These calculated values have been blurred a little, so none is exact.

Estimated segregation energy ΔE_seg vs. bulk for wide model 7 of the a-Ti0.50Si0.50/Si interface with S_Si in plane 3 (site 1, 4 Si in the first shell) (approximate r2SCAN (VASP, unrelaxed)): -1.2 eV.
For P_Si at the a-Ti0.50Si0.50/Si contact (plane 2, site 1, 4 Si neighbours, sample 14), the segregation energy ΔE_seg vs. bulk expected from approximate r2SCAN (VASP, relaxed) is -0.7 eV.
At the approximate r2SCAN (VASP, relaxed) level, the segregation energy ΔE_seg vs. bulk for wide model 1 of the a-Ti0.50(Si,Ge)0.50/Si0.5Ge0.5 interface with S_Ge in plane 3 (site 6, first shell of 1 Ge and 3 Si) is about -1.23 eV.
For a system consisting of interstitial In in the amorphous film of an a-Ti0.50Ge0.50/Ge contact (site 3, 2 Ti and 8 Ge neighbors, sample 2), the approximate HSE06 + spin-orbit coupling segregation energy ΔE_seg vs. bulk is about -0.3 eV.
If approximate r2SCAN (VASP, relaxed, force limit: 0.01) is used for Ga_Si at the a-Ti0.50(Si,Ge)0.50/Si0.5Ge0.5 contact (sample 4, plane 3, site 1, neighbours: 3 Ge, 1 Si), the resulting segregation energy ΔE_seg vs. bulk is about -0.58 eV.
Modelling Se_Si at the a-Ti0.33(Si,Ge)0.67/Si0.5Ge0.5 contact (sample 4, plane 5, site 1, neighbours: 1 Ge, 3 Si) with approximate HSE06 + spin-orbit coupling, one finds that the segregation energy ΔE_seg vs. bulk is about 0.07 eV.
The table lists the approximate r2SCAN (VASP, relaxed) segregation energy ΔE_seg vs. bulk for P_Si at the a-Ti0.50Si0.50/Si contact (plane 3, site 1, 4 Si neighbours, sample 3) as about -0.38 eV.
Approximate HSE06 + spin-orbit coupling puts the segregation energy ΔE_seg vs. bulk for Sb_Si at the a-Ti0.50Si0.50/Si contact (plane 3, site 1, 4 Si neighbours, sample 7) at 0.09 eV.
The short answer is that the approximate HSE06 + spin-orbit coupling segregation energy ΔE_seg vs. bulk for P for Si in plane 2 (site 1, with 2 Ge and 2 Si as neighbours) at a contact of amorphous Ti0.50(Si,Ge)0.50 on Si0.5Ge0.5, sample 15 is -0.9 eV.
For Sn_Si at the a-Mo0.33Si0.67/Si contact (plane 5, site 1, 4 Si neighbours, sample 2), the approximate HSE06 + spin-orbit coupling segregation energy ΔE_seg vs. bulk is 0.1 eV.
Based on approximate HSE06 + spin-orbit coupling, the segregation energy ΔE_seg vs. bulk for the in-film P-on-Si substitution with 2 Ti and 2 Si neighbours at the a-Ti0.50Si0.50-on-Si contact (site 1, wide sample 9) is estimated at about -1.03 eV.
The table lists the approximate r2SCAN (VASP, relaxed) segregation energy ΔE_seg vs. bulk for the Se-for-Ge substitution on the amorphous side of the Ti0.50(Si,Ge)0.50/Si0.5Ge0.5 junction (sample 2, site 2, local environment: 5 Ti, 2 Ge, 1 Si) as -2.23 eV.
